Output of a DFT surrogate for real and hypothetical materials (not first-principles results):

compound; symmetry; theory; density [g/cm³]
K3Rb3MgBr6F2; Cmmm; ML-r2SCAN meta-GGA; 3.16
BaHg2W2S8O4; R-3c; ML-DFT (PBEsol); 5.30